This document contains no calculations or measurements, only machine-learned estimates of what each named method would give. Some random noise has been added.

For the binding energy (positive if they attract) (between neutral defects) of S at an interstitial site next to Se at the Ge position (Sᵢ–Se_Ge) in zinc blende SiGe (alloy in an ordered configuration), ML-estimated HSE06 yields 1.5 eV.
What does ML-estimated r2SCAN give for the minimum segregation energy (interface minus semiconductor interior, at the most favourable site) of an interstitial Cl atom at the interface of Ge(110) with an overlayer of Tl (remark: an idealized interface)? about -3.99 eV.
In the ML-estimated r2SCAN description of the Co(0001)/WO3(001) junction incorporating O at a dose of 4.6e14 cm^-2 (remark: not checked against measurements), the relaxed separation work is about 0.4 J/m^2.
Based on ML-estimated HSE06, the interstitial-to-cluster binding energy for S at an interstitial site trapped by a vacancy decorated with four Sn on adjacent substitutional sites in α-germanium (remark: all defects neutral) is estimated at 2.8 eV.
Here the bulk-to-interface segregation energy for an interstitial Pt atom at the interface between Na (bcc) and Si(100) (remark: an idealized interface) is given by ML-estimated r2SCAN as -1.9 eV.
Going by ML-estimated r2SCAN, the bulk-to-interface segregation energy for B0.9Hf0.1O1.55 on Si(100) with a single B interstitial at the interface (remark: an idealized interface; a learned potential made the glass) should be -0.9 eV.
This section concerns Sb occupying one Si site at the SiGe(110) face beneath a layer of TiAl (L10) (remark: an idealized interface), whose segregation energy per dopant atom in ML-estimated r2SCAN is -0.91 eV.
If ML-estimated r2SCAN+rVV10 is used for Sn(100) on HfN(001) with 7.1 atoms of H per square nanometre trapped beneath the film (remark: this method has passed no lab check, and failed one on pairs that react), the resulting work of separation after relaxation is 1.42 J/m^2.
Our ML-estimated HSE06 estimate of the binding energy (positive if they attract) (between neutral defects) for Co on Si's site next to Cr on Ge's site in zinc-blende SiGe (F-43m, an ordered alloy) is 1.7 eV.
The short answer is that the ML-estimated HSE06 E_bind (energy cost of separating the pair) for neutral defects for a carbon–carbon defect pair (C_Te–C_i) in cubic cadmium(II) telluride is 4.5 eV.
